A fitted model's guesses.

Formula	Space group	Case	Functional	Result
Zn4NiMoO8	C2/m	-	ML-r²SCAN+U	density-of-states mass of conduction electrons 1.65 m0
Ga₉La₂Pd₃	C2/c, no. 15	-	ML-r2SCAN meta-GGA	stiffness coefficient c11 169 GPa
La₃Ni₁₁Rh₄	Cmmm, no. 65	-	ML-r2SCAN meta-GGA	energy advantage of parallel spin alignment over the best alternative arrangement 13 meV per magnetic atom
Cr₃Ni₁₂Pt	P4/mmm, no. 123	-	ML-r2SCAN meta-GGA	spin polarization at the Fermi level 40 %
AlBiCu₂Se₄	Pnma, no. 62	absolute temperature 300 K	ML-r²SCAN+rVV10	phonon thermal conductivity for a grain size of 100 nm 0.86 W/(m K)
Cu₄IrLa	P6̄m2, no. 187	-	ML-r2SCAN meta-GGA	Poisson ratio 0.336
CaSi2B	P6222	-	ML-r2SCAN meta-GGA	position of the reflectivity dip 523 nm
hexagonal BaAg₅(0001)/ferroelectric orthorhombic ZrO₂(100) stack	-	-	ML-r²SCAN+rVV10	shortest distance across the interface 2.47 Å